Surrogate-model predictions

[surrogate HSE] 2H-WSe2, As_W–C_W pair: binding energy of the complex for neutral defects (positive means attraction) = 0.23 eV
[ML-HSE] GaN, O_N–Cu_i pair: binding energy of the complex for E_F at midgap (positive means attraction) = -0.47 eV
[estimated HSE] bixbyite In2O3 (Ia-3), Ba on In's site next to Si on In's site: binding energy of the complex for Fermi level at the host's own trapped hole's level (positive means attraction) = 0.92 eV
[ML-predicted HSE] zinc-blende BN, La_B–Sn_B pair: binding energy of the complex for E_F at the VBM (positive means attraction) = -0.33 eV
[ML-HSE] monoclinic ZrO2, Mg_Zr–W_Zr pair: binding energy of the complex for Mg_Zr^{2-} + W_Zr^{2+} -> (Mg_Zr–W_Zr)^{0} (positive means attraction) = 1.09 eV
[surrogate HSE] 4H-SiC (No. 186), Ge_Si–H_Si pair: binding energy of the complex for E_F at the CBM (positive means attraction) = 0.15 eV
[ML-HSE] θ-Al2O3 (No. 12), N_O–C_i pair: binding energy of the complex for N_O^{1+} + C_i^{2+} -> (N_O–C_i)^{3+} (positive means attraction) = 1.13 eV
[ML-HSE] monoclinic HfO2 (P21/c), Be on Hf's site next to a vacancy of O: binding energy of the complex for Fermi level at the host's own trapped hole's level (positive means attraction) = 0.93 eV
[ML-estimated HSE] GaAs, Zn_Ga–F_i pair: binding energy of the complex for E_F at the VBM (positive means attraction) = 0.43 eV
[ML-predicted HSE] β-Si3N4, Ba_Si–Be_Si pair: binding energy of the complex for Ba_Si^{0} + Be_Si^{1-} -> (Ba_Si–Be_Si)^{1-} (positive means attraction) = 1.85 eV
[ML-predicted HSE] CdTe, F_Te–Sr_Cd pair: binding energy of the complex for neutral defects (positive means attraction) = 0.67 eV
[estimated HSE] α-quartz SiO2 (No. 154), B_Si–Hf_Si pair: binding energy of the complex for B_Si^{1-} + Hf_Si^{0} -> (B_Si–Hf_Si)^{1-} (positive means attraction) = 0.31 eV
[surrogate HSE] Si, complex of vanadium in an interstitial position and vanadium in an interstitial position: binding energy of the complex for vanadium_i^{0} + vanadium_i^{1+} -> (vanadium_i–vanadium_i)^{1+} (positive means attraction) = 1.26 eV
[ML-estimated HSE] InGaZnO4 (No. 10), Lu_In–Sn_In pair, alloy with ordered site occupancy: binding energy of the complex for E_F at the CBM (positive means attraction) = 0.03 eV
[ML-predicted HSE] tungstenite (WS2) (No. 194), Ba_W–Sn_W pair: binding energy of the complex for E_F at the CBM (positive means attraction) = -1.06 eV
[surrogate HSE] beta-Ga2O3, Ca_Ga–Na_Ga pair: binding energy of the complex for neutral defects (positive means attraction) = 1.07 eV